Estimates for ideal, clean interfaces

dimolybdenum nitride (001) on cuprous ferrite (01-12)
functional: ML-predicted r2SCAN+rVV10
remark: this method failed a lab check: work of separation
work of separation: 2.45 J/m²

calcium zirconate (010) on lithium fluoride (100)
functional: ML-predicted r2SCAN+rVV10
work of separation: 1.07 J/m²

PtSn(10-11) on K2PtS2(011)
functional: ML-predicted r2SCAN+rVV10
remark: this method failed a lab check: work of separation
work of separation: 0.86 J/m²

dysprosium(10-10) on YZn(100)
functional: ML-predicted r2SCAN+rVV10
work of separation: 2.47 J/m²

trigonal silicon nitride (10-10) on zinc aluminate (110)
functional: ML-predicted r2SCAN+rVV10
work of separation: 3.39 J/m²

YGe(001) on lanthanum copper oxysulfide (001)
functional: ML-predicted r2SCAN+rVV10
remark: this method failed a lab check: work of separation
work of separation: 2.22 J/m²

Ia-3 Dy2O3(110) on P21/m HfSe3(001)
functional: ML-predicted r2SCAN+rVV10
work of separation: 0.49 J/m²

bismuth(0001) on cubic tantalum nitride (100)
functional: ML-predicted r2SCAN+rVV10
work of separation: 0.82 J/m²

niobium monoxide (100) on Ca3PN(100)
functional: ML-predicted r2SCAN+rVV10
remark: this method failed a lab check: work of separation
work of separation: 1.91 J/m²

MgAu(110) on CuBSe2(101)
functional: ML-predicted r2SCAN+rVV10
remark: this method failed a lab check: work of separation
work of separation: 1.14 J/m²

ruthenium aluminide (110) on thallium bismuth telluride (01-12)
functional: ML-predicted r2SCAN+rVV10
remark: this method failed a lab check: work of separation
work of separation: 1.69 J/m²

silicon diselenide (010) on monoclinic alumina(100)
functional: ML-predicted r2SCAN+rVV10
work of separation: 0.28 J/m²